A fitted model's guesses for real and hypothetical materials (not calculations)

[ML-PBEsol] La3Y3Sc5Sb4 (Pca21), (010) surface: work function φ = 2.9 eV
[ML-r²SCAN] crystalline TiCaN2 gate on HfSiO4 (remark: a learned potential made the glass; this method failed a lab check): effective work function (EWF) = 4.0 eV
[ML-r2SCAN+rVV10] amorphous Ge-Si-S-Se (31 at.% Si, 19 at.% S and 18 at.% Se, balance Ge) (remark: a learned potential made the glass): elastic modulus = 51 GPa
[ML-r2SCAN+rVV10 with HSE06 band edges] Au(111) on a TiO2-terminated cubic perovskite-type SrTiO3(001) substrate: electron injection barrier = 0.9 eV
[ML-r²SCAN] CaMg5As4 (P-3m1), at 300 K: isotopically pure lattice thermal conductivity = 2.2 W/m-K
[ML-HSE06] Ti3Mn4Zn2Pd3O28 (P-1), Ti vacancy (remark: further charges may be stable): (+1/0) defect level above the top of the valence band = 0.9 eV
[ML-r2SCAN+rVV10 with HSE06 band edges] Cu3Au(111) on a ZrO2(100) (polar orthorhombic hafnia type) substrate: electron injection barrier = 1.4 eV
[ML-r2SCAN+rVV10] YS3 (P2_1/m, #11) (remark: without LO-TO splitting): maximum zone-center phonon frequency (no LO-TO splitting) = 560 cm⁻¹
[ML-r²SCAN] ZrSr gate on HfSiO4 (remark: a learned potential made the glass): W_sep (unrelaxed) = 2.5 J m-2
[ML-r²SCAN] Ca2Mg3Zn35O40 (F-43m, #216): bulk modulus B_0 = 144 GPa
[ML-r2SCAN+rVV10 with HSE06 band edges] CuPd(110) on a TiO2-terminated cubic perovskite-type SrTiO3(001) substrate: electron injection barrier = 0.5 eV
[ML-r2SCAN+rVV10 with HSE06 band edges] Fm-3m Al(110) on Fm-3m PbTe(100) (remark: this method failed a lab check): electron injection barrier = -0.4 eV